- amorphous Ta65Pb25Si10 oxide: ML-r²SCAN (remark: a learned potential made the glass) low-frequency dielectric constant 17.9
- (Bi$_{0.72}$Ga$_{0.28}$)$_2$O$_3$ glass: ML-r²SCAN (remark: a learned potential made the glass) low-frequency dielectric constant 22.1
- Mg$_{22}$B$_{14.7}$Si$_{6.5}$O$_{56.9}$ glass: ML-r²SCAN (remark: a learned potential made the glass) low-frequency dielectric constant 7.02
- Si$_{22.1}$P$_{7.9}$Mg$_3$O$_{67}$ glass: ML-r²SCAN (remark: a learned potential made the glass) low-frequency dielectric constant 4.28
- Ta$_{22}$Ti$_{7.7}$O$_{70.3}$ glass: ML-r²SCAN (remark: a learned potential made the glass) low-frequency dielectric constant 21.3
- amorphous As25Sb23Se52: ML-r²SCAN (remark: a learned potential made the glass) low-frequency dielectric constant 19.0
- Zn$_{23.2}$Si$_{7.6}$Y$_{6.3}$Sn$_{5.1}$O$_{57.9}$ glass: ML-r²SCAN (remark: a learned potential made the glass) low-frequency dielectric constant 12.6
- amorphous Sn71Ge29 oxide: ML-r²SCAN (remark: a learned potential made the glass) low-frequency dielectric constant 13.0
- Si$_{21}$B$_{8.8}$Al$_{8.4}$O$_{49.4}$N$_{12.3}$ glass: ML-r²SCAN (remark: a learned potential made the glass) low-frequency dielectric constant 5.12
- Zr$_{23.2}$Al$_{7.6}$Hf$_{3.3}$Y$_{2.2}$O$_{56.1}$N$_{7.7}$ glass: ML-r²SCAN (remark: a learned potential made the glass) low-frequency dielectric constant 21.5
- amorphous Si40Te33Sb27: ML-r²SCAN (remark: a learned potential made the glass) low-frequency dielectric constant 19.4
- amorphous P41In39Sn20 oxide: ML-r²SCAN (remark: a learned potential made the glass) low-frequency dielectric constant 10.1